Values estimated by a neural network for materials that may not exist (not first-principles results).

Within ML-r2SCAN+U, Mg2VO2(CO3) in Pbam (remark: without LO-TO splitting) is found to have a top optical phonon of 1655 cm-1.
Within ML-r²SCAN, a (112) slab of HfFe8Rh3 intermetallic in Pmmm is found to have a surface energy of 2.42 J/m2.
Se-Ge-Ga-Si glass (33 at.% Ge, 21 at.% Ga and 9 at.% Si, balance Se) was studied in an ML model of a learned potential, where its density equals 4.58 g/cm³.
Within ML-r²SCAN, Tl21In7Sn4 in R3 is found to have a bulk modulus of 30.5 GPa.
Na2BaW2O8 (sodium barium tungsten oxide) in R-3 was studied in ML-r²SCAN, where its predicted band gap equals 5.60 eV.
Within ML-r2SCAN+rVV10, Hf2ThW9Se18S6 in P3m1 is found to have a hole mass of 1.28 m_e.
Within ML-HSE06+SOC, Sn0.03125Si0.96875/Ge0.75Si0.25, coherently strained to (110)-oriented Si (remark: this method failed a lab check) is found to have a hole barrier from the first layer into the second of -0.66 eV.
Li4In3RhO8 (lithium indium rhodium oxide) in R-3m was studied in ML-r²SCAN, where its mean electron mass equals 0.64 m_e.
Within ML-GGA-PBEsol, a (100) slab of U2Pt3 intermetallic in Pnma is found to have a work function of 3.92 eV.
Ba4Ca8Mn6Pb3 in Cm was studied in ML-r²SCAN, where its predicted band gap equals 0.00 eV.
amorphous P28Ge12Se30Te30 was studied in an ML model of a learned potential, where its density equals 4.46 g/cm³.
Within ML-r²SCAN, the Ge2SN2(110) surface in Cmc21 (from the bulk band edges) is found to have an ionization energy of 6.64 eV.
Within ML-r2SCAN+D4, La3CuS5 (lanthanum copper sulfide) in P63cm is found to have a predicted band gap of 1.49 eV.
Within ML-r²SCAN, LiAu4AlS8 (lithium gold aluminum sulfide) in F-43m is found to have a shear modulus of 19.3 GPa.
Within ML-r2SCAN+rVV10, amorphous Pt49Hf39La12 oxide (remark: a learned potential made the glass) is found to have a formation energy of -2.58 eV/atom.
Within ML-r²SCAN, La3InPo6 in Cmc21 is found to have a mean electron mass of 0.53 m_e.